## C16H14BaO8 [I-42d]
ML-DD-r2SCANH results
estimated band gap Eg: 6.89 eV

## Ba₂Yb(BO₃)₂Cl [P2₁/m], 300 K
ML-DFT (r2SCAN) results
phonon thermal conductivity of the isotopically pure crystal: 1.45 W/m-K

## Lu2Si2O7 [Fd-3m], O vacancy
ML-r2SCAN with HSE06 band edges results
remark: further charges may be stable
(1+/0) charge transition level above the VBM: 4.31 eV

## Sr₂NiPtO₆ [C2/m]
ML-r2SCAN+U+rVV10 results
formation enthalpy: -1.83 eV atom⁻¹